# Predictions of a model fitted to DFT (not simulated directly)

interface of Al0.0625Ga0.9375As0.4375Sb0.5625 with In0.9375Al0.0625As0.8125Sb0.1875 on InP0.5625Sb0.4375(001)
functional: ML-HSE06 + SOC
remark: this method failed a lab check
valence band discontinuity ΔEv (positive if higher in the first layer): 0.35 eV

interface of Si with AlAsSb (Sb content 31.25%) on Si0.03Ge0.97(001)
functional: ML-HSE06 + SOC
remark: this method failed a lab check
valence band discontinuity ΔEv (positive if higher in the first layer): -0.10 eV

interface of AlAs0.25P0.3125Sb0.4375 with ZnMgS (Zn content 37.5%) on In0.5625Ga0.4375P(001)
functional: ML-HSE06 + SOC
remark: this method failed a lab check
valence band discontinuity ΔEv (positive if higher in the first layer): 2.21 eV

interface of GaAsP (P content 18.75%) with Si on ZnSe(001)
functional: ML-HSE06 + SOC
remark: this method failed a lab check
valence band discontinuity ΔEv (positive if higher in the first layer): 0.04 eV